Machine-learning estimates, not calculations

Formula & Symmetry & System & Theory & Binding energy (positive if they attract) (Ag_Hf(-3) + O_i(-2) → Ag_Hf–O_i(-5)) [eV] \\
\hline
monoclinic HfO$_{2}$ & P2$_{1}$/c, monoclinic & Ag incorporated on the Hf sublattice neighboring the O self-interstitial & ML-predicted HSE06 & -0.64 \\